lutetium diboride/gallium arsenide (001) / ML-r2SCAN with HSE06 band edges (remark: this method failed a lab check) / Schottky barrier height for electrons: 0.36 eV
orthorhombic BaGe$_2$O$_5$ (space group Cmce, orthorhombic), La-on-Ba substitution, at the defect's most favorable μ limit / ML-r2SCAN with HSE06 band edges (remark: further charges may be stable) / formation energy with the Fermi level at midgap: -0.63 eV
Cd$_{0.3125}$Hg$_{0.6875}$S/Cd$_{0.9375}$Hg$_{0.0625}$S heterojunction grown on InP(001) / ML-HSE06 + spin-orbit coupling (remark: this method failed a lab check) / valence band lineup (Hg$_{0.6875}$Cd$_{0.3125}$S measured from Hg$_{0.0625}$Cd$_{0.9375}$S): 0.42 eV
monoclinic Ba$_2$SiSe$_4$ (space group P2$_1$/m, monoclinic), Na-on-Ba substitution, at the defect's most favorable μ limit / ML-r2SCAN+rVV10 with HSE06 band edges (remark: further charges may be stable) / formation energy with the Fermi level at midgap: -0.47 eV
rhombohedral SnZnO$_3$ (space group R3c, rhombohedral), N-on-O substitution, at the defect's most favorable μ limit / ML-r2SCAN with HSE06 band edges (remark: further charges may be stable) / formation energy with the Fermi level at midgap: 2.87 eV
monoclinic Cd$_6$Zn$_3$Tb$_2$Te$_7$Se$_5$ (space group C2/c, monoclinic) / ML-G0W0 with spin-orbit coupling (remark: 4f levels left out) / predicted E$_g$: 1.89 eV
Pm$\bar{3}$m Cu$_3$Au (100) on I4/mmm Ba$_3$In$_2$O$_6$ (001) / ML-r2SCAN+rVV10 with HSE06 band edges (remark: this method failed a lab check) / Schottky barrier height for electrons: -0.26 eV
cubic Cu$_4$TiLi (space group F$\bar{4}$3m, cubic), (100) surface plane / ML-BEEF-vdW, on RPBE's structures / H adsorption energy (BEEF-vdW): -0.50 eV
tetragonal Al$_3$IrFe$_2$ (space group P4/mmm, tetragonal), Ir/Al site exchange, charge: 0 / ML-r2SCAN meta-GGA / antisite pair formation energy (nearby sites): 1.94 eV
spinel In$_2$MgS$_4$ / ML-r2SCAN meta-GGA / m$_e$*: 0.36 m_e
orthorhombic YAcTe$_3$ (space group Pnma, orthorhombic) / ML-r2SCAN+rVV10 / m$_e$*: 0.49 m_e
In$_{0.375}$Ga$_{0.625}$As$_{0.8125}$Sb$_{0.1875}$/Ga$_{0.3125}$Al$_{0.6875}$Sb heterojunction grown on GaSb(001) / ML-HSE06 + spin-orbit coupling (remark: this method failed a lab check) / valence band lineup (In$_{0.375}$Ga$_{0.625}$As$_{0.8125}$Sb$_{0.1875}$ measured from Al$_{0.6875}$Ga$_{0.3125}$Sb): 0.02 eV
tetragonal Mn$_9$Yb$_2$Ba$_3$P$_7$ (space group P4/mmm, tetragonal), (110) surface plane / ML-r2SCAN meta-GGA / WF: 2.82 eV
vanadium/zinc selenide (001) / ML-r2SCAN meta-GGA / energy per unit interface area: 0.46 J/m²
orthorhombic Mo$_3$V$_5$ (space group Cmmm, orthorhombic), (110) surface plane / ML-r2SCAN meta-GGA / surface energy σ: 3.08 J/m²
tetragonal BeMgTe$_2$ (space group P$\bar{4}$m2, tetragonal) / ML-DD-RSH-CAM with spin-orbit coupling / predicted E$_g$: 2.89 eV